These calculated values have been blurred a little, so none is exact

{"formula": "monoclinic HfO2", "sg": "P21/c", "case": "1NN complex of the La_Hf substitutional defect with the Nb-on-Hf substitution", "xc": "approximate HSE06", "+1/0 ionization level above the VBM [eV]": 0.43}
{"formula": "alpha-quartz SiO2", "case": "Al on Si's site", "xc": "approximate HSE06", "0/-1 level relative to the VBM [eV]": 1.41}
{"formula": "hexagonal La2O3", "case": "V_O defect as a nearest neighbour of the V_La defect", "xc": "approximate HSE06", "remark": "v_La–v_O(-5) may not be converged", "-3/-5 level relative to the VBM [eV]": 5.31}
{"formula": "wurtzite AlN", "case": "B occupying one Al site paired with Be substituting for Al at nearest-neighbour distance", "xc": "approximate HSE06", "transition level above valence band (0/-1) [eV]": 1.4}
{"formula": "HfZrO4", "sg": "Pc", "case": "first-neighbour pair formed by an empty Zr lattice site and a vacancy on the O sublattice, an ordered alloy", "xc": "approximate HSE06", "remark": "the host may rearrange around v_O–v_Zr(+1); the host may rearrange around v_O–v_Zr(0)", "(+1/0) level measured from the valence band maximum [eV]": 1.63}
{"formula": "wurtzite GaN", "case": "Si in place of one Ga atom paired with a F interstitial", "xc": "approximate HSE06", "remark": "Si_Ga–F_i(+2) can rearrange into a lower defect", "energy of the +2/0 transition above the valence band top [eV]": 0.51}
{"formula": "diamond cubic Si", "sg": "Fd-3m", "case": "Au on Si's site next to interstitial Na", "xc": "approximate HSE06", "remark": "at or just beyond a band edge in HSE06", "transition level for +2/+1 relative to the VBM [eV]": 0.23}
{"formula": "β-Ga2O3", "case": "S on O's site", "xc": "approximate HSE06", "remark": "S_O(+4) may not be converged; the host may rearrange around S_O(+4)", "E(+4/+2) − E_VBM [eV]": 1.06}
{"formula": "C", "sg": "Fd-3m", "case": "aluminum in place of one carbon atom", "xc": "approximate HSE06", "+1/0 charge-state transition energy above the VBM [eV]": -0.35}
{"formula": "θ-Al2O3", "case": "F on O's site next to a vacancy of O", "xc": "approximate HSE06", "+3/+1 ionization level above the VBM [eV]": 3.3}
{"formula": "4H-SiC", "sg": "P63mc", "case": "Mg on Si's site next to vanadium (V, which isn't a vacancy) on Si's site", "xc": "approximate DFT-HSE06", "trap level E_t − E_v (+/0) [eV]": 0.71}
{"formula": "cubic Sc2O3", "sg": "Ia-3", "case": "N on O's site next to Si on Sc's site", "xc": "approximate HSE06", "remark": "N_O–Si_Sc(+6) may not be converged; the host may rearrange around N_O–Si_Sc(+6)", "thermodynamic charge transition level (+6/+5) from the valence band [eV]": 0.7}
{"formula": "CuAu-I ordered InGaAs2", "sg": "P-4m2", "case": "vacancy left by a missing In atom with substitutional Si on the Ga site as its nearest neighbour, an ordered alloy", "xc": "approximate HSE06", "remark": "Si_Ga–v_In(+1) can rearrange into a lower defect; Si_Ga–v_In can rearrange into a lower defect; at or just beyond a band edge in HSE06", "E(+1/0) − E_VBM [eV]": 0.2}
{"formula": "monoclinic ZrO2", "sg": "P21/c", "case": "lanthanum replacing a zirconium atom", "xc": "approximate HSE06", "remark": "the host may rearrange around La_Zr(+1); the host may rearrange around La_Zr(+2)", "transition level above valence band (+2/+1) [eV]": 0.25}
{"formula": "crystalline InGaZnO4, with Ga and Zn ordered in rows", "case": "W on the In sublattice directly beside a vacancy left by a missing Ga atom", "xc": "approximate HSE06", "remark": "W_In–v_Ga(0) can rearrange into a lower defect; W_In–v_Ga can rearrange into a lower defect", "ε(+1/0) − E_V [eV]": 1.17}
{"formula": "zinc-blende SiGe", "case": "interstitial fluorine next to interstitial fluorine, an ordered alloy", "xc": "approximate HSE06", "remark": "F_i–F_i(0) can rearrange into a lower defect; at or just beyond a band edge in HSE06", "(0/-2) level measured from the valence band maximum [eV]": 0.67}
{"formula": "rutile SnO2", "case": "substitutional Sb on the Sn sublattice next to the Sn vacancy", "xc": "approximate HSE06", "remark": "Sb_Sn–v_Sn(+1) can rearrange into a lower defect; the host may rearrange around Sb_Sn–v_Sn(+1); the host may rearrange around Sb_Sn–v_Sn(0); Sb_Sn–v_Sn can rearrange into a lower defect", "thermodynamic charge transition level (+1/0) from the valence band [eV]": 1.74}
{"formula": "cubic Y2O3", "sg": "Ia-3", "case": "silicon at an yttrium site beside aluminum in place of one yttrium atom", "xc": "approximate HSE06", "transition level above valence band (+2/+1) [eV]": 1.11}
{"formula": "zircon-type HfSiO4", "case": "silicon atom occupying a hafnium site beside an Al_Si substitution", "xc": "approximate HSE06", "remark": "Al_Si–Si_Hf(+1) can rearrange into a lower defect; Al_Si–Si_Hf can rearrange into a lower defect; the host may rearrange around Al_Si–Si_Hf(+1)", "thermodynamic +1/0 level above the valence band [eV]": 0.52}